These calculated values have been blurred a little, so none is exact

When Mg on Ga's site next to Sn on Ga's site in beta-Ga2O3 [C2/m] is calculated with approximate HSE06, the binding energy (positive if they attract) (Fermi level at mid-gap) is 0.82 eV.
We ran approximate HSE06 on N on O's site next to Ta on Hf's site in HfO2 [Pca21] (remark: some electrons of N_O–Ta_Hf(-3) may be the host's own; some electrons of N_O–Ta_Hf(-4) may be the host's own) and found that its transition level above valence band (-3/-4) is 5.48 eV.
We ran approximate HSE06 on a Cl-on-O substitution adjacent to a C-on-O substitution (ClO–CO) in monoclinic zirconium oxide (remark: a level of C_O–Cl_O may be missing) and found that its transition level above valence band (-1/-2) is 5.19 eV.
When interstitial B (B_i) diffusion in Au (gold) is calculated with approximate r2SCAN, the migration barrier (in all three dimensions) is 0.54 eV.
We ran approximate HSE06 on a Si vacancy adjacent to an As-on-Si substitution (VSi–AsSi) in zinc-blende Si0.5Ge0.5 [F-43m] (atomically ordered alloy) (remark: As_Si–v_Si(0) can rearrange into a lower defect; As_Si–v_Si(-1) can rearrange into a lower defect) and found that its transition level above valence band (0/-1) is 0.33 eV.
When a Li-on-Ga substitution adjacent to an As-on-N substitution (LiGa–AsN) in GaN (gallium mononitride) is calculated with approximate HSE06 (remark: As_N–Li_Ga(+2) can rearrange into a lower defect; As_N–Li_Ga(+2) has rearranged away from the named sites; As_N–Li_Ga can rearrange into a lower defect), the binding energy (positive if they attract) (As_N(+1) + Li_Ga(+1) → As_N–Li_Ga(+2)) is 3.87 eV.
We ran approximate HSE06 on an O-on-N substitution adjacent to a Mg-on-Al substitution (ON–MgAl) in AlN (aluminium nitride) and found that its transition level above valence band (+1/0) is 0.1 eV.
We ran approximate HSE06 on a Si vacancy adjacent to a S-on-C substitution (VSi–SC) in 4H-carborundum (remark: S_C–v_Si can rearrange into a lower defect; v_Si can rearrange into a lower defect) and found that its binding energy (positive if they attract) (S_C(+1) + v_Si(-3) → S_C–v_Si(-2)) is 5.96 eV.
We ran approximate HSE06 on the Li interstitial adjacent to a Zr-on-Si substitution (Li_i–Zr_Si) in alpha-quartz silicon(IV) oxide and found that its binding energy (positive if they attract) (between neutral defects) is 1.47 eV.
When interstitial In (In_i) diffusion in zinc-blende boron monoarsenide (1+ charge state) is calculated with approximate r2SCAN (remark: In r2SCAN another form that isn't compact lies up to 0.4 eV below the one that the barrier counts from), the migration barrier (at least along [1 0 0]) is 2.67 eV.
When Ge on Si's site next to Sn on Si's site in diamond cubic Si [Fd-3m] is calculated with approximate HSE06, the binding energy (positive if they attract) (between neutral defects) is -0.4 eV.
When a Ga vacancy adjacent to an Al-on-Zn substitution (VGa–AlZn) in monoclinic InGaZnO4 (indium gallium zinc oxide) [P2/m] (atomically ordered alloy) is calculated with approximate HSE06 (remark: the host may rearrange around Al_Zn–v_Ga(+1); Al_Zn–v_Ga can rearrange into a lower defect; the host may rearrange around v_Ga(0); v_Ga can rearrange into a lower defect), the binding energy (positive if they attract) (Al_Zn(+1) + v_Ga(0) → Al_Zn–v_Ga(+1)) is 0.61 eV.